## Pnma CuSbS₂ (001) on a Fm3̄m SrS (100) substrate
ML-r2SCAN+rVV10 with HSE06 band edges results
valence band offset of the film with respect to the substrate: 0.4 eV

## P6₃mc InN (101̄0) on a P3₂21 SiO₂ (101̄0) substrate
ML-r2SCAN+rVV10 with HSE06 band edges results
valence band offset of the film with respect to the substrate: 2.5 eV

## Fm3̄m Rb₂O (111) on a P4̄3m Cu₃NbS₄ (110) substrate, fit 2
ML-r2SCAN+rVV10 with HSE06 band edges results
valence band offset of the film with respect to the substrate: 1.2 eV

## Fm3̄m SnTe (110) on a Pnma LaBO₃ (011) substrate
ML-r2SCAN+rVV10 with HSE06 band edges results
valence band offset of the film with respect to the substrate: 3.1 eV